Tb4Ga2O9 in P21/c, interstitial Tb | ML-DD-RSH-CAM (remark: further charges may be stable; 4f levels left out) | (0/+1) CTL above the VBM: 6.13 eV
AgMg(110)/PtCoO$_{2}$(11$\bar{2}$0) stack | ML-r2SCAN+rVV10 (remark: this method failed a lab check) | interface separation energy: 2.54 J/m2
tetragonal Pt$_{3}$Ge(101)/InSe(0001) (P6$_{3}$/mmc) | ML-r2SCAN+rVV10 with HSE06 band edges (remark: this method failed a lab check) | E$_{c}$ − E$_{F}$ at the interface: 0.04 eV
MnIn$_{2}$GaS$_{6}$ in C2/c, no. 15 | ML-r²SCAN | electron band mass: 1.96 mₑ
TaBi$_{2}$ in P$\bar{3}$m1, no. 164, (01$\bar{1}$1) slab | ML-GGA-PBEsol | surface formation energy: 0.35 J/m2
Pd$_{4}$Ag$_{3}$Ge in P4/mmm, no. 123 | ML-r²SCAN | intraband plasma frequency: 5.35 eV
CaLaSb$_{3}$ in Cmm2, no. 35, (1 1 1) slab | ML-RPBE | ΔE_O (RPBE): -0.68 eV
Ir$_{2}$SnGe in P$\bar{6}$m2, no. 187 | ML-r²SCAN | intraband plasma frequency: 6.68 eV
ScTaVReSi2 in P4mm | ML-r²SCAN | bulk modulus K: 185 GPa
Ga$_{2}$Zr$_{5}$C$_{3}$ in R$\bar{3}$m, no. 166, (12$\bar{3}$2) slab | ML-r²SCAN | workfunction: 3.34 eV
LiZrO5P in Pnma, orthorhombic, 300 K | ML-r²SCAN | isotopically pure lattice thermal conductivity: 3.19 W/m·K
CaY2Ag2O5 in C2/m, (010) surface | ML-r²SCAN | surface formation energy: 0.93 J/m2
spinel MgSc$_{2}$S$_{4}$(100)/tetragonal WB(001) junction | ML-r2SCAN+rVV10 (remark: this method failed a lab check) | work of separation per unit area: 1.31 J/m2
rock-salt TbAs(100)/cubic KHgF$_{3}$(100) | ML-r2SCAN+rVV10 with HSE06 band edges (remark: this method failed a lab check; 4f levels left out) | E$_{c}$ − E$_{F}$ at the interface: -0.09 eV
Zr$_{0.9}$Dy$_{0.1}$O$_{1.95}$ deposited on GaN | ML-r2SCAN with hybrid band edges (remark: a learned potential made the glass; this method failed a lab check; 4f levels left out) | conduction-edge offset (Zr$_{0.9}$Dy$_{0.1}$O$_{1.95}$ minus GaN): 1.33 eV
HfMoGe in Pnma, no. 62, (1 0 1) slab | ML-r²SCAN | surface formation energy: 2.17 J/m2
Mg$_{3}$MnO$_{4}$ in Cmmm, no. 65 | ML-r²SCAN | effective mass of a hole (m*$_{h}$): 3.7 mₑ
NbP$_{2}$ in C2/m, no. 12, Va$_{P}$ migration, path: the easiest | ML-r2SCAN on a learned potential's paths | migration barrier E$_{m}$: 0.78 eV
Li$_{2}$Bi$_{4}$O$_{7}$ in C2/c, no. 15, (0 1 0) slab | ML-r²SCAN | surface formation energy: 0.26 J/m2
Mg$_{3}$Ta$_{3}$Pd$_{4}$ in P4/mmm, no. 123 | ML-r²SCAN | intraband plasma frequency: 4.69 eV
RaSrZn$_{30}$S$_{32}$ in P3m1, no. 156, T = 300 K | ML-r²SCAN | isotopically pure lattice thermal conductivity: 7.5 W/m·K
Cs$_{2}$RuBr$_{2}$F$_{4}$ in Fmmm, no. 69 | ML-r2SCAN+rVV10 | electron band mass: 29 mₑ
Cu(NH$_{3}$)$_{2}$Br in C2/c, no. 15 | ML-r²SCAN | r2SCAN high-frequency relative permittivity: 3.18
bcc Mo(110)/tetragonal PbTiO$_{3}$(100) | ML-r2SCAN+rVV10 with HSE06 band edges (remark: this method failed a lab check) | E$_{c}$ − E$_{F}$ at the interface: 0.30 eV
In0.375Ga0.625Sb/In0.1875Al0.8125As0.25Sb0.75 on AlSb(001) | ML-HSE06 + SOC (remark: this method failed a lab check) | barrier height for holes going from In$_{0.375}$Ga$_{0.625}$Sb to In$_{0.1875}$Al$_{0.8125}$As$_{0.25}$Sb$_{0.75}$: 0.53 eV
Ge4TeO3 in P-1, neutral O vacancy, O-rich | ML-r2SCAN+rVV10 | formation energy E$_{f}$: 3.81 eV
42.1La$_{2}$O$_{3}$·40.6TiO$_{2}$·8.3Al$_{2}$O$_{3}$·9HfO$_{2}$ glass | ML-r²SCAN (remark: a learned potential made the glass) | static k value: 22.7
BaTi$_{3}$Ni$_{2}$O$_{12}$ in Cmmm, no. 65 | ML-r2SCAN+U | intraband plasma frequency: 1.22 eV
81SiO$_{2}$·19Na$_{2}$O glass | ML-r²SCAN (remark: a learned potential made the glass) | static k value: 5.31
AlTc/HfSiO$_{4}$ interface, with 2 O/nm² at the interface | ML-r²SCAN (remark: a learned potential made the glass) | ideal work of separation with unrelaxed surfaces: 1.61 J/m2
PbIrO$_{3}$ in Pnma, no. 62, paired Pb-on-Ir and Ir-on-Pb antisites, charge: 0 | ML-r²SCAN | ΔE for site exchange of a nearby atom pair: 2.60 eV
AlZr$_{4}$N$_{3}$ in P6$_{3}$/mmc, no. 194, neutral vacant N site (VN), N-rich | ML-r²SCAN | formation energy E$_{f}$: 3.72 eV